compound; symmetry; functional; Poisson's coefficient ν
Mg₃PdCu₂; P-3m1; ML-DFT (r2SCAN); 0.30
Bi₂AlGe₄; R-3m; ML-DFT (r2SCAN); 0.30